Estimates from a network trained on simulations for real and hypothetical materials (not first-principles results)

With ML-DFT (r2SCAN), we obtain for Y4Ni7Sn6 (space group Im-3m) a ΘD of 326 K.
Calculations on BaOsC (space group P4/nmm) with ML-r2SCAN+rVV10 yield a cohesive energy Ec including the spin-orbit interaction of 5.95 eV per atom.